Surrogate-model predictions

Compound & Theory & Work per unit area to separate the interface into two free surfaces [J m⁻²] \\
\hline
hexagonal Hf5Al3N(10-11)/hexagonal Zr5Al3C(10-11) stack & ML-estimated r2SCAN+rVV10 & 3.6 \\